Estimates from a network trained on simulations for real and hypothetical materials (not first-principles results)

[ML-r²SCAN+rVV10 on a learned potential's paths] monoclinic TlSmP2Se6 (P21, monoclinic), interstitial samarium (Sm_i) diffusion, ion charge: 2, path: the easiest: migration barrier E_m = 1.2 eV
[ML-DFT-r2SCAN] monoclinic Sr2GaZn (P21/m, monoclinic): predicted energy gap = 0.0 eV
[ML-HSE06 with spin–orbit coupling] Mg0.5625Cd0.4375S–In0.3125Al0.5625Ga0.125P heterointerface, strained to GaAs0.125P0.875 (001) (remark: this method failed a lab check): VBM of Cd0.4375Mg0.5625S relative to In0.3125Al0.5625Ga0.125P = -1.2 eV
[ML-DFT-r2SCAN] BeTe(110) contacted by Gd3Si5: interface energy E_int = -0.2 J m⁻²
[ML-DD-RSH-CAM with spin-orbit coupling] SrGaGe4N7 (Cm): predicted energy gap = 4.1 eV
[ML-r²SCAN+rVV10] Pm-3n Mo3Ga(100) on P-3m1 SnS2(0001) (remark: this method failed a lab check): W_sep = 2.8 J m⁻²
[ML-RPBE] tetragonal BaZn2GaSi(001) slab (I4mm, tetragonal): oxygen adsorption energy calculated with the RPBE functional = -1.0 eV
[ML-r²SCAN+U] tetragonal Zr2Ti4Po3O18 (P4/m, tetragonal), T = 300 K: isotopically pure lattice thermal conductivity = 2.0 W m⁻¹ K⁻¹
[ML-r²SCAN with hybrid band edges] Si2Tm2O7/InGaSb2 (remark: a learned potential made the glass; this method failed a lab check; 4f levels left out): CBM of Si2Tm2O7 relative to InGaSb2 = 3.6 eV
[ML-r²SCAN+rVV10] AlInP2(001) [zincblende (100)] covered by hexagonal CdSe(10-10) (remark: this method failed a lab check): W_sep = 0.7 J m⁻²
[ML-r²SCAN+rVV10] Rh(111) on TaN(001) (rock salt structure) (remark: this method failed a lab check): W_sep = 4.3 J m⁻²
[ML-DFT-r2SCAN] tetragonal YGaV2O8 (I-4m2, tetragonal): CBM effective mass = 1.4 m₀